These notes report only estimates from a machine-learned model of what the named methods would give, not calculations or measurements. Some random noise has been added.

Our estimated r2SCAN+rVV10 estimate of the work of separation (relaxed, with the impurity staying on whichever surface gives the lower energy) for vanadium(110)/K-terminated cubic perovskite-structured potassium magnesium fluoride (001) with 5.3 atoms of F per square nanometre between film and substrate (remark: this method failed a lab check: a work of adhesion's change between two substrates) is about 0.4 J/m2.
The estimated r²SCAN value of the segregation energy (minimum dopant energy over interface sites minus its energy within the semiconductor) for Sn on the Si sublattice located at the SiGe(110)/dinickel silicide boundary (remark: an idealized interface) is -0.3 eV.
Based on estimated HSE, the pair binding energy (neutral defects, positive means attraction) for a vanadium interstitial complexed with an aluminum substitutional in diamond cubic Si (Fd3̄m) is estimated at 1.7 eV.
With estimated r2SCAN+rVV10, the relaxed separation energy per unit area for an overlayer of titanium nitride (001) on MnP-structured platinum silicide (111) with B at 0.20 monolayer coverage at the buried interface (remark: this method has passed no lab check, and failed one on pairs that react) is 2.1 J/m2.
The estimated r²SCAN functional places the segregation energy (minimum dopant energy over interface sites minus its energy within the semiconductor) for Te substituting for Si where Ni3Ge meets silicon(100) (remark: an idealized interface) at -1.5 eV.
The estimated HSE prediction for the association energy (energy released on pairing, with all species neutral) of the 1NN complex of substitutional N on the Se site with substitutional Mg on the W site in single-layer tungsten diselenide is about 1.0 eV.
Next is B on Ge's site next to W on Ge's site in zinc-blende SiGe (F-43m, an ordered alloy), where estimated HSE puts the E_bind (neutral defects, positive = bound) at 0.21 eV.
The estimated HSE result for the attachment energy (one extra neutral interstitial joining a neutral cluster, positive if bound) of the defect in Si made by adding an interstitial Hf atom to a vacancy decorated with three Se on adjacent substitutional sites is about 2.2 eV.
